These calculated values have been blurred a little, so none is exact.

At the approximate HSE06 level, the migration barrier along [0 0 1] for the yttrium–vacancy pair moving on the titanium sublattice in rutile TiO2 (q = -5) (remark: The guest and the vacancy have formal charges of one sign, so they may repel, and be kept together only by the definition) is about 2.1 eV.
Approximate r2SCAN migration barrier for 3D percolation for gold interstitial migration in rhombohedral LaAlO3 (q = +3): 2.77 eV.
When the titanium–vacancy pair moving on the gold sublattice in Au is treated with approximate r2SCAN, the migration barrier for 3D percolation is 1.0 eV.
The approximate r2SCAN result for the migration barrier for 3D percolation of calcium interstitial migration in GaP (q = +2) is about 2.03 eV.
With approximate r2SCAN, the 2D migration barrier in the (0 0 1) plane for sulfur interstitial migration in bulk 2H-WSe2 (q = 0) is about 0.6 eV.
When C migration by the interstitial mechanism in TiO2 (I41/amd, anatase, charge +4) is treated with approximate r2SCAN, the migration barrier for 3D percolation is 0.94 eV.
This section concerns W migration by the interstitial mechanism in AlAs (F-43m, zinc-blende, charge 0) (remark: At the highest saddle the closed shell isn't the lowest electronic state; If the spin changes on the way, to 2 unpaired electrons, the barrier in r2SCAN could be as low as 2.65 eV), whose migration barrier for 3D percolation in approximate r2SCAN is about 2.72 eV.
For the migration barrier for 3D percolation of Pd migration by the interstitial mechanism in SiGe (F-43m, ordered zinc-blende, charge 0), approximate HSE06 yields about 0.04 eV.
Approximate HSE06 puts the 2D migration barrier in the (0 0 1) plane for Ag migration by the interstitial mechanism in MoS2 (P63/mmc, bulk 2H, charge +1) at 0.2 eV.
If you need the migration barrier for 3D percolation for tantalum interstitial migration in zinc blende ZnS (q = +2, unpaired electrons: 3) (remark: If the spin changes on the way, to 1 unpaired electrons, the barrier in r2SCAN could be as low as 1.21 eV; If the spin changes on the way, to 1 unpaired electrons, the barrier in HSE06 could be as low as 1.48 eV), approximate r2SCAN gives 1.67 eV.
What does approximate r2SCAN give for the 2D migration barrier in the (1 0 0) plane of bromine interstitial migration in orthorhombic YF3 (q = -1)? about 1.19 eV.
The approximate HSE06 value of the migration barrier for 3D percolation for Cr migration by the interstitial mechanism in C (Fd-3m, diamond-cubic, charge 0) (remark: At the highest saddle the closed shell isn't the lowest electronic state) is 2.5 eV.
For C migration by the interstitial mechanism in GaSb (F-43m, zinc-blende, charge 0), we find the approximate r2SCAN migration barrier for 3D percolation to be 0.2 eV.
Property: migration barrier for 3D percolation; system: the indium–vacancy pair moving on the iridium sublattice in Ir; approximate r2SCAN value: about 3.14 eV.
